{"compound": "Ir5TaAl4", "space_group": "P4/mmm", "method": "ML-r2SCAN", "predicted band-gap energy [eV]": 0.00}
{"compound": "CeNiZn", "space_group": "P-62m", "system": "(11-21) surface", "method": "ML-r2SCAN", "work function Φ [eV]": 3.16}
{"compound": "interface between ruthenium(0001) and sodium tantalate (120) (orthorhombic perovskite structure)", "method": "ML-r2SCAN+rVV10 with HSE06 band edges", "n-type Schottky barrier height [eV]": 0.53}
{"compound": "amorphous Sb75Ti13Ta12 oxynitride with 6% N", "method": "an ML model of a learned potential", "ρ_mass [g/cc]": 5.12}
{"compound": "interface between thallium(0001) and tantalum pentoxide (110) (B-type pentoxide structure)", "method": "ML-r2SCAN+rVV10", "remark": "this method failed a lab check", "separation work [J/m^2]": 0.62}
{"compound": "Mo2Rh3Pt", "space_group": "Pmm2", "method": "ML-r2SCAN", "predicted band-gap energy [eV]": 0.00}
{"compound": "orthorhombic InGaAlSb3", "space_group": "Imm2", "system": "Mg-for-Al substitution", "method": "ML-HSE06", "remark": "further charges may be stable", "acceptor ionization energy (0/1-) [eV]": 0.02}
{"compound": "Si52S37Ge11 glass", "method": "ML-r2SCAN+rVV10", "remark": "a learned potential made the glass", "mass density ρm [g/cc]": 2.59}
{"compound": "CdHf on amorphous ZrO2", "method": "ML-r2SCAN", "remark": "a learned potential made the glass", "unrelaxed Wad [J/m^2]": 2.24}
{"compound": "monoclinic Ba2YNbO6(111) surface", "space_group": "C2/m", "method": "ML-r2SCAN", "surface energy σ [J/m^2]": 1.16}
{"compound": "KTa0.5Nb0.5O3/NaTaO3 on Y0.5Bi0.5Ga0.25Lu0.75O3(001)", "method": "an ML model of a dielectric-dependent hybrid + SOC", "remark": "this method failed a lab check", "CBO (second layer relative to the first layer) [eV]": 0.65}
{"compound": "cubic AgZnAs(100) surface", "space_group": "F-43m", "method": "ML-RPBE", "E_ads(H) from RPBE [eV]": 0.32}